Machine-learning estimates.

Calculations on orthorhombic Sb2Si2O7 (No. 43) with ML-DFT-r2SCAN yield an electron effective mass m* of 1.32 m₀. Calculations on Bi3Pt (P6322) with ML-DFT-r2SCAN yield a predicted energy band gap of 0.00 eV. With ML-r2SCAN with HSE06 band edges, we obtain for an Ag_Mg center in tetragonal ordered Mg0.25Zn0.75S (No. 121) (in the growth that favours it most) (remark: further charges may be stable) an energy of defect formation with the Fermi level at the gap centre of 0.19 eV. Calculations on Al0.8Si0.2Te1.37N0.15 on a 4H-SiC substrate with ML-r2SCAN with hybrid band edges (remark: a learned potential made the glass; this method failed a lab check) yield an electron barrier height of 0.70 eV.